Surrogate-model predictions

[surrogate r2SCAN+rVV10] trigonal SnSe2(0001)/thortveitite-type Lu2Si2O7(010): work of separation (WoS) = 0.47 J/m²
[surrogate r2SCAN+rVV10] Fm-3m HfB12(111) on P63/mmc Ti3Al(0001): work of separation (WoS) = 7.39 J/m²
[surrogate r2SCAN+rVV10] Mo(110) on Ti-ended Ti2GaC(0001) (211 MAX structure) (remark: this method has passed no lab check, and failed one on pairs that react): interfacial cleavage energy = 5 J/m²
[surrogate r2SCAN+rVV10] Fm-3m Co2MnSn(110) on Fm-3m PbF2(110) (remark: this method failed a lab check: work of separation): work of separation (WoS) = 1.06 J/m²
[surrogate r2SCAN+rVV10] cubic Mg2Sn(110)/cubic BaSnO3(110): work of separation (WoS) = 1.84 J/m²
[surrogate r2SCAN+rVV10] tetragonal TiAl3(101)/rhombohedral Zr3O(0001): work of separation (WoS) = 3.41 J/m²
[surrogate r2SCAN+rVV10] tetragonal InBi(001)/cubic HoTl(110): work of separation (WoS) = 1.11 J/m²
[surrogate r2SCAN+rVV10] A15 Cr3Si(100)/orthorhombic YF3(010) (remark: this method failed a lab check: work of separation): work of separation (WoS) = 0.6 J/m²
[surrogate r2SCAN+rVV10] cubic Nb3Sn(110)/rhombohedral Ti5Al2C3(0001): work of separation (WoS) = 4.07 J/m²
[surrogate r2SCAN+rVV10] I41md NbP(001) on Fm-3m Mg2Ge(111) (remark: this method failed a lab check: work of separation): work of separation (WoS) = 2.13 J/m²
[surrogate r2SCAN+rVV10] orthorhombic YSi(111)/monoclinic InGa3N4(010) [wurtzite (11-20)] (remark: this method failed a lab check: work of separation): work of separation (WoS) = 1.88 J/m²
[surrogate r2SCAN+rVV10] P63/mmc Co(0001) on F-43m ZnS(110) (remark: this method failed a lab check: work of separation): work of separation (WoS) = 1.56 J/m²
[surrogate r2SCAN+rVV10] Pd(111)/TaSi2(10−11) (C40 structure) (remark: this method has passed no lab check, and failed one on pairs that react): interfacial cleavage energy = 4.27 J/m²
[surrogate r2SCAN+rVV10] α-Pt2Si(101)/monoclinic Ir4Si5(001): work of separation (WoS) = 3.21 J/m²
[surrogate r2SCAN+rVV10] tetragonal CuAl2(110)/cubic NbC(100): work of separation (WoS) = 1.69 J/m²
[surrogate r2SCAN+rVV10] Cu3Au(111)/LiTaO3(10−10) (lithium niobate structure) (remark: this method failed a lab check: a work of adhesion's change between two substrates): interfacial cleavage energy = 0.85 J/m²
[surrogate r2SCAN+rVV10] Pb(111)/TiO2(110) (rutile structure) (remark: this method failed a lab check: a work of adhesion's change between two substrates): interfacial cleavage energy = 0.73 J/m²
[surrogate r2SCAN+rVV10] α-Al(100)/tetragonal Mo3B2(100): work of separation (WoS) = 3.93 J/m²
[surrogate r2SCAN+rVV10] Fm-3m Cs2ZrCl6(100) on P4/mmm K2PtCl4(001): work of separation (WoS) = 0.49 J/m²
[surrogate r2SCAN+rVV10] Pmmn Ag3Sn(001) on C2/c Bi2Ti4O11(100) (remark: this method failed a lab check: work of separation): work of separation (WoS) = 0.31 J/m²
[surrogate r2SCAN+rVV10] AuCu3-type TmIn3(100)/cubic MgTe2(100) (remark: this method failed a lab check: work of separation): work of separation (WoS) = 1.41 J/m²
[surrogate r2SCAN+rVV10] Fddd TiGe2(010) on Pm-3m YPt3(111): work of separation (WoS) = 2.97 J/m²
[surrogate r2SCAN+rVV10] tetragonal SrGa4(101)/tetragonal GeO2(100) (remark: this method failed a lab check: work of separation): work of separation (WoS) = 1.14 J/m²
[surrogate r2SCAN+rVV10] Fd-3m Si(110) on I-42d CuBSe2(101): work of separation (WoS) = 1.78 J/m²
[surrogate r2SCAN+rVV10] rhombohedral KNdS2(10-14)/cubic MgSe2(110): work of separation (WoS) = 0.6 J/m²
[surrogate r2SCAN+rVV10] monoclinic Cu2GeS3(010)/cubic BN(110): work of separation (WoS) = 0.81 J/m²
[surrogate r2SCAN+rVV10] orthorhombic Pt3Ge2(100)/cubic Cs2TeBr6(111) (remark: this method failed a lab check: work of separation): work of separation (WoS) = 0.6 J/m²
[surrogate r2SCAN+rVV10] Fe(110)/TiO2(100) (rutile structure) (remark: this method failed a lab check: a work of adhesion's change between two substrates): interfacial cleavage energy = 1.59 J/m²
[surrogate r2SCAN+rVV10] orthorhombic Ni3B(011)/cubic K2Pt(110) (remark: this method failed a lab check: work of separation): work of separation (WoS) = 1.96 J/m²
[surrogate r2SCAN+rVV10] monoclinic Ni3Sn4(001)/antiperovskite Ti3AlC(100): work of separation (WoS) = 3.3 J/m²
[surrogate r2SCAN+rVV10] cubic MgS(100)/orthorhombic CaMnO3(010): work of separation (WoS) = 1.77 J/m²
[surrogate r2SCAN+rVV10] cubic LaNi2(100)/TaN(10-10) [P-6m2]: work of separation (WoS) = 2.5 J/m²